Estimated by a model fitted to DFT

With ML-predicted HSE06, we obtain for Ca on Hf's site next to interstitial F in HfZrO4 (Pc) (an ordered alloy) (remark: shallow levels aren't counted) an E_c − ε(0/1-) of 4.57 eV.
Calculations on the (Cu_i–Mg_W) defect complex in 2H-tungsten diselenide (P63/mmc, #194) with ML-estimated HSE06 (remark: shallow levels aren't counted) yield an E_c − ε(0/1-) of 1.16 eV.
With surrogate HSE06, we obtain for the (Sn_Si–Ga_Si) defect complex in alpha-quartz silica (P3221, #154) (remark: shallow levels aren't counted) an E_c − ε(1-/2-) of 0.49 eV.
With estimated HSE06, we obtain for the (Li_Ga–La_Ga) defect complex in IGZO (P2/m, #10) (an ordered alloy) (remark: shallow levels aren't counted) an E_c − ε(0/1-) of 1.93 eV.
With ML-predicted HSE06, we obtain for As on N's site next to a vacancy of N in wurtzite AlN (P63mc) (remark: shallow levels aren't counted) an E_c − ε(2+/1+) of 4.51 eV.
With ML-estimated HSE06, we obtain for the (Fe_i–Sr_Al) defect complex in θ-alumina (remark: shallow levels aren't counted) an E_c − ε(0/1-) of 1.65 eV.
Calculations on the (Cl_i–Li_Ga) defect complex in monoclinic gallium oxide with ML-estimated HSE06 (remark: shallow levels aren't counted) yield an E_c − ε(1+/0) of 2.95 eV.
Calculations on interstitial Cu next to interstitial K in monoclinic HfO2 (P21/c) with ML-predicted HSE06 (remark: shallow levels aren't counted) yield an E_c − ε(2+/0) of 1.16 eV.
Calculations on Ta on Sn's site next to W on Sn's site in rutile SnO2 (P42/mnm) with ML-estimated HSE06 (remark: shallow levels aren't counted) yield an E_c − ε(3+/2+) of 0.9 eV.
Calculations on the (Be_i–Be_i) defect complex in diamond (carbon) with ML-HSE06 (remark: shallow levels aren't counted) yield an E_c − ε(1+/0) of 1.89 eV.